# Surrogate-model predictions

crystal	space group	system	method	remark	defect formation energy ΔHD,q (q = +2, EF = EV) [eV]
KSrZrNbN4	P-1	Ti on Sr's site, in the growth that favours it most	ML-r²SCAN with HSE06 band edges	further charges may be stable	-2.0